Estimates from a network trained on simulations (not simulated directly):

rhombohedral Sr4CuO5 [R-3m] was studied in ML-r²SCAN, where its static k value equals 19.1. Within ML-r²SCAN, trigonal Ca9As2S6 [P-31m] is found to have a static k value of 13.1. Within ML-r2SCAN and r2SCAN+rVV10, AgCrP2Se6 [C2] is found to have a static k value of 13.4. monoclinic Ba2CoTeO6 [P21/c] was studied in ML-r2SCAN+U, with HSE06's ε∞, where its static k value equals 16.5. orthorhombic Dy2As2O7 [Pmm2] was studied in ML-r2SCAN+U and HSE06, where its static k value equals 10.9. Within ML-r²SCAN, cubic Ga12SiO20 [I23] is found to have a static k value of 13.7. tetragonal Be3HgTe4 [I-42m] was studied in ML-r2SCAN, with HSE06's ε∞, where its static k value equals 10.3. monoclinic KLiMoO4 [Cc] was studied in ML-r²SCAN, where its static k value equals 5.56.